Predictions of a model fitted to DFT for possibly hypothetical materials (not simulated directly).

We ran ML-DFT (r2SCAN) on ordered Zr0.5Ti0.5C [#166] and found that its resistivity ρ at 300 K is 16 μΩ·cm. We ran ML-r2SCAN+rVV10 on R-3c AlF3(11-20) on Fm-3m Na2Te(110) (remark: this method failed a lab check) and found that its interface separation energy is 0.7 J/m². When HgSe4SiZn [#81] is calculated with ML-hybrid DFT (HSE06), the predicted VBM–CBM gap is 2.2 eV. When Al4Ba3Ca3Ga6Zn2 [#164] is calculated with ML-DFT (r2SCAN), the ΔEf is -0.4 eV per atom. We ran ML-DFT (r2SCAN) on AlB4Na3O9 [#11] and found that its high-frequency dielectric constant is 2.4. We ran an ML model of the study of adsorption in HSE06 (starting from r2SCAN's structures) on the (001) Mg3Nb2S8Si3 surface [#14] and found that its E_ads(Cl) from HSE06 is -0.5 eV. We ran ML-hybrid DFT (HSE06) on SrAc4As2H5Cl5 [P-1] and found that its predicted VBM–CBM gap is 2.1 eV. When amorphous Ti34Te33Zr22Ta11 oxide is calculated with ML-r2SCAN+rVV10 (remark: a learned potential made the glass), the mass density is 5.3 g/cc. When the (001) CLaZr surface [#59] is calculated with ML-r2SCAN+rVV10, the work function is 2.7 eV. We ran ML-r2SCAN with HSE06 band edges on Ge(110) contacted by TiNi2Ga (remark: this method failed a lab check) and found that its Schottky barrier to the conduction band is 0.4 eV. When Mg3AlP3 [C222] (at 300 K) is calculated with ML-DFT (r2SCAN), the lattice thermal conductivity κ_pure of isotopically pure material is 4 W/m-K. When Ag3P2O7 [Imma] is calculated with ML-PBEsol+U, the high-frequency dielectric constant is 5.8. We ran ML-r2SCAN+rVV10 on Hg3KNaTe6Zn3 [#216] and found that its shear modulus is 13 GPa. When the (100) surface of SnH4PbC7O4 [C2/c] (from the bulk band edges) is calculated with ML-hybrid DFT (HSE06), the ionisation energy is 5.7 eV. When F on S's site in RbZrS2F [P21/m] (in the growth that favours it most) is calculated with ML-r2SCAN with HSE06 band edges (remark: further charges may be stable), the formation energy with the Fermi level at midgap is -0.4 eV. We ran ML-DFT (r2SCAN) on CuZrGe2O7 [C2] (remark: without LO-TO splitting) and found that its ω_max(Γ) is 905 1/cm. When CoHf3RbS11Sn4 [#166] is calculated with ML-r2SCANh, the ΔEf is -1.2 eV per atom. We ran ML-r2SCAN+rVV10 on a rhombohedral CuAlO2(01-12)/rhombohedral MoS2(0001) junction (remark: this method failed a lab check) and found that its interface separation energy is 0.5 J/m². We ran ML-r2SCAN+rVV10 with HSE06 band edges on Pm-3n Nb3Sn(111) on Imma Ca3GeO(121) (remark: this method failed a lab check) and found that its Schottky barrier to the conduction band is 0.6 eV. We ran ML-r2SCAN+rVV10 on amorphous As5Te78Se17 (remark: a learned potential made the glass) and found that its formation energy E_f is 0.1 eV per atom. When CrGa4Ge [Pnnm] is calculated with ML-r2SCAN, quasi-harmonic to first order, the r²SCAN orientation-averaged coefficient of linear thermal expansion at room temperature is 18 ppm/K. When the GaSb0.5As0.5–ZnTe0.625Se0.375 heterointerface on Si0.5Ge0.5(001) is calculated with ML-HSE06 with spin–orbit coupling (remark: this method failed a lab check), the valence band step from ZnSe0.375Te0.625 to GaAs0.5Sb0.5 is 0.7 eV. We ran ML-HSE06 on a learned potential's paths on diffusion of interstitial Sr in strontium molybdate [#88] (ion charge: 2, path: the easiest) and found that its diffusion energy barrier is 0.4 eV. When CrFe(GeO4)2 [R3] is calculated with ML-r2SCAN+U, the hole mass is 4 m0.